Machine-learning estimates, not calculations

Task: estimate the ML-estimated HSE result for K on Zr's site next to La on Hf's site in HfZrO4 [Pc] (an ordered alloy) (remark: shallow levels aren't counted).
Answer: transition level above valence band (0/-2) 1.18 eV

Q: What does ML-predicted HSE give for a nearest-neighbor Se_C–O_C pair in carbon (C) [No. 227] (remark: shallow levels aren't counted)?
A: The transition level above valence band (+2/+1) is 1.24 eV.

Q: What does ML-estimated HSE give for a nearest-neighbor Li_i–V_Zr pair in m-zirconium dioxide?
A: The binding energy (positive if they attract) (v_Zr(-4) + Li_i(+1) → v_Zr–Li_i(-3)) is 3.14 eV.

Task: estimate the surrogate HSE result for a nearest-neighbor N_O–Al_Ga pair in β-gallium(III) oxide [No. 12] (remark: shallow levels aren't counted).
Answer: transition level above valence band (+4/+3) 0.83 eV

Task: estimate the ML-predicted HSE result for a nearest-neighbor C_i–Ge_Ga pair in gallium(III) nitride (GaN).
Answer: binding energy (positive if they attract) (Fermi level at the conduction band's bottom) 0.79 eV

Q: What does ML-HSE give for a nearest-neighbor Te_Ge–Pt_Ge pair in germanium (Ge)?
A: The binding energy (positive if they attract) (Pt_Ge(-1) + Te_Ge(+2) → Pt_Ge–Te_Ge(+1)) is 0.99 eV.

Q: What does ML-estimated HSE give for a nearest-neighbor Sn_Al–La_Al pair in α-aluminum oxide [No. 167]?
A: The binding energy (positive if they attract) (Fermi level at mid-gap) is 0.23 eV.

Task: estimate the surrogate HSE result for Sn on Si's site next to interstitial Be in α-quartz SiO2 [P3221] (remark: shallow levels aren't counted).
Answer: transition level below conduction band (0/-1) 0.56 eV

Q: What does ML-predicted HSE give for C on Mg's site next to In on Mg's site in MgO [Fm-3m] (remark: shallow levels aren't counted)?
A: The transition level above valence band (+1/-1) is 5.03 eV.

Task: estimate the surrogate HSE result for a nearest-neighbor Li_Zn–Be_Zn pair in zincblende zinc sulphide [No. 216] (remark: shallow levels aren't counted).
Answer: transition level above valence band (0/-1) 0.57 eV

Task: estimate the ML-predicted HSE result for a nearest-neighbor V_Ti–Ag_Ti pair in anatase titania [No. 141].
Answer: binding energy (positive if they attract) (Ag_Ti(-1) + v_Ti(0) → Ag_Ti–v_Ti(-1)) 0.97 eV

Q: What does ML-predicted HSE give for a nearest-neighbor Te_As–Si_Ga pair in gallium(III) arsenide (GaAs)?
A: The binding energy (positive if they attract) (Si_Ga(+1) + Te_As(+1) → Si_Ga–Te_As(+2)) is -0.51 eV.

Task: estimate the ML-predicted r²SCAN result for migration of the rhenium interstitial in hexagonal boron nitride [No. 194] (q=0).
Answer: migration barrier 0.52 eV

Q: What does ML-estimated HSE give for a nearest-neighbor Ni_i–V_C pair in 3C-silicon carbide [No. 216] (remark: shallow levels aren't counted)?
A: The transition level above valence band (+1/0) is 1.61 eV.

Task: estimate the ML-estimated r²SCAN result for vacancy-assisted diffusion of substitutional oxygen on nickel sites in fluorite-type nickel disilicide [No. 225].
Answer: migration barrier 2.87 eV

Q: What does ML-r²SCAN give for migration of the molybdenum interstitial in rutile germania [No. 136] (q=+4)?
A: The migration barrier is 1.83 eV.